Zr31AlBi24Pd8 in No. 4 by ML-DFT-r2SCAN => ΔE_f -0.55 eV per atom
Yb3Ge5/6H-SiC(0001) by ML-DFT-r2SCAN => interfacial energy γ 2.02 J/m^2